Formula & Theory & Conduction offset (film less substrate) [eV] \\
\hline
barium telluride (100) on top of cubic lanthanum oxide (110) & ML-r²SCAN+rVV10 with HSE06 band edges & -0.94 \\